* Si(111) (Fd-3m) with an AlInN2(110) (Pmc2_1) [wurtzite (10-10)] overlayer: ML-r²SCAN+rVV10 with HSE06 band edges hole barrier from the film into the substrate -1.6 eV
* a-W0.91Y0.09O2.865: ML-r²SCAN with HSE06's shift (remark: a learned potential made the glass; this method failed a lab check) estimated Tauc gap 4.0 eV
* Zr2Sr2BaO7 in P6_3/m: ML-DFT-r2SCAN ε_s 33
* (001) Ta2Hf4KN9 surface in P-1: ML-DFT-r2SCAN ionization energy 3.4 eV
* MgNa2SiO4 in Pna2_1, at a temperature of 300 K: ML-DFT-r2SCAN lattice thermal conductivity κ_pure of isotopically pure material 3 W/(m K)
* C8H7ClFNO in Cc, V(N) center: ML-r²SCAN+rVV10 with HSE06 band edges (remark: further charges may be stable) acceptor level (0/−) above E_v 3.4 eV
* BiAuRb2 in Cmcm, V(Bi)[0] center, Bi-rich: ML-r²SCAN+rVV10 formation enthalpy 2.5 eV
* Y2Na3SbSe6 in C2/m: ML-r²SCAN+rVV10 m_h 1.3 mₑ
* (001) Cr2Se4O11 surface in P2_1/c, from the bulk band edges: ML-r²SCAN+U ionization energy 6.5 eV
* HoCuS2 in Pnma, Zr on Ho's site, in the growth that favours it most: ML-r²SCAN with HSE06 band edges (remark: further charges may be stable) formation energy with the Fermi level at midgap 0.5 eV
* Ca3CuZn3Si2 in P-62m: ML-DFT-r2SCAN plasma energy 3.6 eV
* Rh6WSc in P4/mmm: ML-DFT-r2SCAN plasma energy 5.4 eV
* cubic CaRbBr3: ML-r²SCAN+rVV10 electron effective mass 0.3 mₑ
* AuNb in Pmmn: ML-DFT-r2SCAN plasma energy 5.3 eV
* PuK2RbBr6 in P2_1/c: ML-r²SCAN+U+rVV10 (remark: without LO-TO splitting) ω_max(Γ) 180 cm⁻¹
* Ti3Co2Ni in P4/mmm: ML-DFT-r2SCAN compression modulus 162 GPa
* AlP(001) contacted by Ga: ML-DFT-r2SCAN γ_int 0.7 J m⁻²
* YH3 in Immm: ML-r²SCAN+rVV10 estimated VBM–CBM gap 0.0 eV
* HfBeO3 in Pnma: ML-DFT-r2SCAN (remark: without LO-TO splitting) ω_max(Γ) 927 cm⁻¹
* AuTiZr2O in P4/mmm: ML-r²SCAN+rVV10 modulus of rigidity 71 GPa
* amorphous In78Zn16Co6 oxide: ML-r²SCAN+rVV10 (remark: a learned potential made the glass) Young's modulus 107 GPa
* Al2O3 with a MoW overlayer, with 4.5 O/nm² at the interface: ML-DFT-r2SCAN (remark: a learned potential made the glass) W_sep (unrelaxed) 2.1 J m⁻²
* Ca5GeP2 in P21/m, (100) surface: ML-DFT-r2SCAN ionization energy 2.7 eV
* Mo3ScZnO8 in Cc: ML-r²SCAN+U (remark: without LO-TO splitting) ω_max(Γ) 714 cm⁻¹
* amorphous SiO2/HfO2 gate stack with 50% W–50% Sc oxide dipole layer: ML-DFT-r2SCAN (remark: a learned potential made the glass; this method failed a lab check; the HfO2 is largely crystalline) V_t shift -0.13 V
* SrTiO3(100) (Pm-3m) with a BeO2H2(011) (P2_12_12_1) overlayer: ML-r²SCAN+rVV10 with HSE06 band edges hole barrier from the film into the substrate -1.4 eV
* I41/a BaMoO4(101) on F-43m GaN(110): ML-r²SCAN+rVV10 (remark: this method failed a lab check) work of separation W_sep 0.8 J m⁻²
* HfSi2 on GaN(10-10): ML-DFT-r2SCAN γ_int 0.6 J m⁻²
* a-As10Ge58Se14Te18: ML-r²SCAN+rVV10 (remark: a learned potential made the glass) E_form 0.1 eV atom⁻¹
* (110) FeV2Si surface in F-43m: ML-DFT-r2SCAN E_vac − E_F 4.5 eV
* Pt2Ge(11-21) (P-62m) deposited on Sn(100) (I4_1/amd): ML-r²SCAN+rVV10 (remark: this method failed a lab check) work of separation W_sep 2.0 J m⁻²
* MoTl2Se4 in P31m: ML-r²SCAN, quasi-harmonic to first order average linear CTE at 300 K (r2SCAN) 23 ×10⁻⁶ K⁻¹